{"compound": "AgAsSe₃", "space_group": "Pna2₁", "method": "ML-r2SCAN+rVV10", "hole effective mass mp* [m0]": 1.42}
{"compound": "strontium magnesium fluoride (SrMgF₄)", "space_group": "Cmc2₁", "method": "ML-r2SCAN", "hole effective mass mp* [m0]": 10.7}
{"compound": "potassium rhodium fluoride (KRh₂F₇)", "space_group": "C2/c", "method": "ML-r2SCAN", "hole effective mass mp* [m0]": 8.9}
{"compound": "F₉Mg₂NaO₄Tb₄", "space_group": "C2/c", "method": "an ML model of a calculation of effective masses (r2SCAN on HSE06's structure, without spin-orbit coupling)", "avg. mh* [m0]": 5.1}
{"compound": "copper magnesium cobalt selenide (Cu₂MgCoSe₄)", "space_group": "I4̄", "method": "ML-HSE06 with spin-orbit coupling where it matters, averaged at 300 K, over all directions", "avg. mh* at the HSE06 level [m0]": 1.10}
{"compound": "Zn2As2O5", "space_group": "P-1", "method": "ML-r2SCAN", "hole effective mass mp* [m0]": 3.11}
{"compound": "NbO₈Sr₃V", "space_group": "C2/m", "method": "ML-r2SCAN+U", "hole effective mass mp* [m0]": 5.1}
{"compound": "C₉H₄Br₆O₄", "space_group": "P2₁", "method": "ML-r2SCAN+rVV10", "hole effective mass mp* [m0]": 6.2}
{"compound": "vanadium fluoride (VF₂)", "space_group": "Pnma", "method": "ML-r2SCAN+U", "hole effective mass mp* [m0]": 20.5}
{"compound": "strontium cobalt tantalum oxide (Sr₃Co₂TaO₉)", "space_group": "C2", "method": "ML-r2SCAN+U", "hole effective mass mp* [m0]": 0.88}
{"compound": "strontium yttrium oxide (SrY₄O₇)", "space_group": "C2/c", "method": "ML-r2SCAN+rVV10, averaged at 300 K", "avg. mh* [m0]": 2.45}
{"compound": "lanthanum vanadium uranium oxide (La₅VU₃O₁₆)", "space_group": "P1̄", "method": "ML-r2SCAN", "hole effective mass mp* [m0]": 13.6}
{"compound": "silver potassium sodium bromide (Ag₃K₄NaBr₈)", "space_group": "R3̄m", "method": "ML-r2SCAN+rVV10", "hole effective mass mp* [m0]": 3.8}
{"compound": "As₅O₁₀Ta", "space_group": "P1", "method": "ML-r2SCAN+U", "hole effective mass mp* [m0]": 3.5}
{"compound": "rubidium bismuth telluride (RbBiTe₂)", "space_group": "R3̄m", "method": "ML-HSE06 with spin-orbit coupling where it matters, averaged at 300 K", "avg. mh* at the HSE06 level [m0]": 1.10}
{"compound": "C₁₀H₁₆I₃P₅Os", "space_group": "P4₂/nmc", "method": "ML-r2SCAN+rVV10", "hole effective mass mp* [m0]": 7.4}